compound & symmetry & case & theory & remark & result \\
\hline
Y$_3$InO$_6$ & R$\bar{3}$, No. 148 & Be at an interstitial site (Be$_\text{i}$) & an ML model of the study of a defect (r2SCAN, against HSE06's band edges) & further charges may be stable & ΔH$_f$ of the defect at E$_F$ = E$_{VBM}$ + E$_g$/2 in its most favorable growth limit 1.73 eV \\
Ti$_2$Nb$_8$Sn$_7$C$_{10}$ & C2, No. 5 & - & ML-PBEsol & - & resistivity ρ at 300 K 26.4 uOhm cm \\
NaNiAsO4 & C2 & F on O's site, in the growth that favours it most & ML-r2SCAN with HSE06 band edges & further charges may be stable & formation energy with the Fermi level at midgap 1.05 eV \\
SiBO$_x$N$_y$ glass (Si:B = 70:30, O:N = 61:39) & - & - & ML-r2SCAN+rVV10 & a learned potential made the glass & Young's modulus E 107 GPa \\
CdAl$_2$SnP$_4$ & I$\bar{4}$2m, No. 121 & - & ML-r2SCAN & - & ε$_∞$ (r2SCAN) 8.8 \\
SrY$_2$RhO$_6$ & R3, No. 146 & - & ML-r2SCAN & - & predicted electronic band gap 0.24 eV \\
Ba(110) on top of Y$_2$SiO$_5$($\bar{1}$11) (X2 oxyorthosilicate structure) & - & - & ML-r2SCAN+rVV10 with HSE06 band edges & - & Schottky barrier height for electrons 1.59 eV \\
Sc2TcZn & Fm-3m, #225 & (110) slab & ML-r2SCAN & - & work function 3.88 eV \\
crystalline Sc$_3$ZrN$_4$/ZrO$_2$ stack & - & - & ML-r2SCAN & a learned potential made the glass & work of adhesion W$_{ad}$ for rigid separation 2.34 J/m² \\
AlN(000$\bar{1}$) with a PtSn overlayer & - & - & ML-r2SCAN with HSE06 band edges & this method failed a lab check & Schottky barrier height for electrons 3.25 eV \\
Y$_6$RuBi$_2$ & P$\bar{6}$2m, No. 189 & - & ML-HSE06 & - & predicted electronic band gap 0.00 eV \\
CaCN$_2$ & I$\bar{4}$m2, No. 119 & Fe at an interstitial site (Fe$_\text{i}$) & an ML model of the study of a defect (r2SCAN, against HSE06's band edges) & further charges may be stable & ΔH$_f$ of the defect at E$_F$ = E$_{VBM}$ + E$_g$/2 in its most favorable growth limit 3.77 eV \\
Mo$_3$I$_8$ & P2$_1$/c, No. 14 & - & ML-r2SCAN+rVV10 & - & K$_0$ 12.0 GPa \\
In2Te8Pb14Se47 & P21 & - & ML-r2SCAN+rVV10 & - & CBM effective mass 0.67 mₑ \\
Sr$_6$Ca$_2$CuTe$_2$As$_4$Cl$_5$ & P4mm, No. 99 & - & ML-r2SCAN & - & static ε$_r$ 13.8 \\
amorphous SiO2/HfO2 with an oxide layer of 50% Nd and 50% V & - & - & ML-r2SCAN & a learned potential made the glass; this method failed a lab check; the HfO2 is largely crystalline & change in threshold voltage -0.335 V \\
BiGa$_3$S$_4$ & Cc, No. 9 & Cd at an interstitial site (Cd$_\text{i}$) & an ML model of the study of a defect (r2SCAN+rVV10, against HSE06's band edges) & further charges may be stable & ΔH$_f$ of the defect at E$_F$ = E$_{VBM}$ + E$_g$/2 in its most favorable growth limit 1.28 eV \\
Cs$_2$Li$_2$HfSe$_4$(1 0 0) & C222, No. 21 & - & ML-r2SCAN+rVV10 & - & ionisation energy 4.76 eV \\
Ga$_{0.43}$In$_{0.29}$Li$_{0.28}$O$_{1.22}$ glass & - & - & ML-r2SCAN & a learned potential made the glass & static relative permittivity 12.3 \\
TiTa$_3$Mn$_8$ & P3m1, No. 156 & - & ML-r2SCAN & - & formation energy -0.09 eV/atom \\
amorphous Si45As15Se40 & - & - & ML-r2SCAN with HSE06's shift & a learned potential made the glass; this method failed a lab check & predicted optical gap E$_{opt}$ from Tauc extrapolation 1.86 eV \\
stack of two PtTe$_3$ monolayers & - & - & ML-r2SCAN+rVV10 & this method failed a lab check & interfacial work of separation 0.497 J/m² \\
Zr2Sn4Ge3O18 & C2/c & Ge vacancy & ML-r2SCAN with HSE06 band edges & further charges may be stable & acceptor level (0/-) above E$_v$ 2.06 eV \\
Y$_9$Sc$_4$Ti$_2$V$_3$O$_{31}$ & P2$_1$/c, No. 14 & O-site In (In$_\text{O}$), in the growth that favours it most & ML-r2SCAN with HSE06 band edges & further charges may be stable & formation energy with the Fermi level at midgap 1.65 eV \\
Zn$_6$BGa & P$\bar{6}$m2, No. 187 & - & ML-r2SCAN & - & ħω_p 6.49 eV \\
cubic GaN(111)B/tetragonal AcOCl(001) stack & - & - & ML-r2SCAN+rVV10 with HSE06 band edges & - & VBO (GaN − AcOCl) 1.11 eV \\
Fr2PbSeS & P21/m & - & ML-r2SCAN+rVV10 & - & CBM effective mass 0.42 mₑ \\
Na4Sc3US8 & R-3m, #166 & - & ML-PBEsol & - & formation energy -1.70 eV/atom \\
K$_3$Ca$_2$BiO$_6$ & C2/m, No. 12 & - & ML-r2SCAN & - & hole effective mass m$_h$* 4.7 mₑ \\
CdC$_7$H$_2$O$_6$·3H$_2$O & P1, No. 1 & - & ML-HSE06 & - & electronic dielectric constant 2.73 \\
ML MoSSe (Se side down)/Mg(0001) & - & - & ML-r2SCAN+rVV10 & - & work of adhesion W$_{adh}$ for rigid separation 0.49 J/m² \\
Ge$_{0.07}$Te$_{0.93}$ glass & - & - & ML-r2SCAN with HSE06's shift & a learned potential made the glass; this method failed a lab check & predicted optical gap E$_{opt}$ from Tauc extrapolation 0.50 eV \\